| crystal | space group | theory | stiffness coefficient c33 [GPa] |
|---|---|---|---|
| BaMnGe | P4/nmm, no. 129 | ML-r²SCAN+rVV10 | 38 |